CdMoF6 [R-3] by ML-r2SCAN+U and HSE06 -> total infrared intensity 2480 km/mol
BCr2S4 [P2/c] by ML-r²SCAN -> solar energy absorption of an opaque layer 68 %
TlAsO3 [P21/m] by ML-r2SCAN + SOC -> coefficient α of the SOC-induced valence-band spin splitting 0.000 eV Å
RbLi2VS4 [P21/m] by ML-r2SCAN+rVV10 -> vib. free energy (50 K) 43 meV per atom
CaSi3Ag2Sn4Au2 [P2/m] by ML-r²SCAN -> density 7.3 g cm⁻³
Ba2OsIrTa6 [Fm-3m] by ML-r²SCAN -> real relative permittivity (n² − k²) at 633 nm 8
YPd4Ir3 [R-3m] by ML-r²SCAN -> 450 nm reflectance 61 %
Co3GeFe4 [P4/mmm] by ML-r²SCAN -> electron spin polarisation at εF -19 %
interface of AlSb with Al0.75In0.25As (substrate: ZnTe(001)) by ML-HSE06 + SOC -> estimated band gap Eg of In0.25Al0.75As 1.4 eV
HoCr2C2 [I4/mmm] by ML-r²SCAN -> 550 nm reflectance 49 %
MgPdAgHf [P6322] by ML-r²SCAN -> elastic constant C12 95 GPa
In3Pd2P4 (100) [C2/m] by ML-r²SCAN -> average surface stress (fxx + fyy)/2 (positive in tension) 0.6 N/m
Ba3MgTa2O9 [P-3m1] by ML-HSE -> reflectance in the transparent region below the gap 0.11
Ge7Cr5 [Cmmm] by ML-r²SCAN -> plasmonic figure of merit −ε′/ε″ at 633 nm 0.0
Ir2Zr3 [P-3m1] by ML-r²SCAN -> imaginary part of the interband dielectric function at 1 eV 22
MgCoGaO4 [P4122] by ML-r2SCAN+U -> Pugh ratio (K/G) 2.1
Y3Al12B6Sb15P [P1] by ML-r2SCAN+rVV10 and r2SCAN -> absolute value of the hydrostatic piezoelectric modulus dh 1.7 pC/N
Sr3ZnP4 [P-3m1] by ML-r2SCAN+rVV10 -> imaginary part of the interband dielectric function at 0.75 eV 1.2
LaCu3Rh4O12 [Im-3] by ML-r2SCAN+U -> solar energy absorption of an opaque layer 67 %
Ca3Sc4Bi4 [Immm] by ML-r²SCAN -> mean acoustic wave velocity 2.4 km s⁻¹
KCl (100) [Fm-3m]/SrTe (100) [Fm-3m] interface by ML-r2SCAN+rVV10 -> interfacial dipole energy -1.1 eV
GaGe2BO7 [Cm] by ML-r2SCAN + SOC -> coefficient α of the SOC-induced valence-band spin splitting 0.047 eV Å
Mg2ZnBeTe4 [Pbcn] by ML-r2SCAN+rVV10 -> isochoric specific heat capacity (298 K) 0.29 J/g·K
interface of ZnTe with In0.5625Al0.4375As0.875P0.125 (substrate: GaSb(001)) by ML-HSE06 + SOC -> estimated band gap Eg of ZnTe 1.9 eV
YSi3IrO2 [Immm] by ML-r²SCAN -> elastic constant C13 88 GPa
LuZn4 [I4/m] by ML-r²SCAN -> elastic constant C66 38 GPa
Sc8Zn3Pd2 [Cmmm] by ML-r²SCAN -> solar energy absorption of an opaque layer 43 %
Ca10GaSn4 [I4/m] by ML-r²SCAN -> DOS at the Fermi level 0.40 per eV per atom
Mg2RhAl3 [P63/mmc] by ML-r²SCAN -> elastic constant C33 210 GPa
CsHg6NO6 [I41/acd] by ML-r²SCAN -> intensity of the strongest IR band 2816 km/mol
film of Cr on AlGaN2 (0001) by ML-r2SCAN with HSE06 band edges (remark: this method failed a lab check) -> hole barrier height 2.6 eV
NiPt2 [P21/c] by ML-r²SCAN -> real relative permittivity (n² − k²) at 633 nm -16